amorphous Si0.73Ba0.23Mg0.04O0.938N0.528 by ML-DFT-r2SCAN (remark: a learned potential made the glass) → formation energy -2.30 eV/atom
amorphous 63SiO2-25.3Al2O3-11.6Y2O3 (mol%) by ML-DFT-r2SCAN (remark: a learned potential made the glass) → formation energy -3.14 eV/atom
(01-12)-oriented AgBS2 surface (R-3c), from the bulk band edges by ML-DFT-r2SCAN → ionization energy 5.98 eV
amorphous Zn16Sb4Se68Te12 by ML-r²SCAN+rVV10 (remark: a learned potential made the glass) → density 4.77 g/cm³
Ag2HfCl6 (P-1) by ML-r²SCAN+rVV10 → mean electron effective mass 1.86 m_e
Cr3Ge on GaSb(110) by ML-DFT-r2SCAN → interface energy 1.67 J/m²
MgTa2O6 (P42/mnm) by ML-DFT-HSE06 → predicted band gap 4.50 eV
TaSe2 (P-3m1), V_Se migration, path: the easiest by ML-r²SCAN+rVV10 on a learned potential's paths → migration barrier 1.45 eV
Zr3CBi (Cmcm) by ML-DFT-HSE06 → predicted band gap 0.00 eV
SrY2F8 (P4/mmm) by ML-DFT-r2SCAN → formation energy -3.92 eV/atom
cubic TiW(110) [bcc (110)]/cubic lead selenide (110) interface by ML-r²SCAN+rVV10 with HSE06 band edges (remark: this method failed a lab check) → electron barrier -0.28 eV
SrCaMg2Sn2 (Ibam) by ML-TASK → predicted band gap 0.38 eV
Sr2PtSb2 (Cmc21), (100) surface by ML-DFT-r2SCAN → surface energy 0.71 J/m2
Ir5In6 (R3m) by ML-DFT-r2SCAN → plasma frequency 3.53 eV
(0 0 1)-oriented Mg3Al2Zn6Cd4S20 surface (I-4m2), from the bulk band edges by ML-DFT-HSE06 → ionization energy 6.43 eV
(0 0 1)-oriented AgGa14Al surface (P4/mmm) by ML-RPBE → adsorption energy of H by RPBE 0.51 eV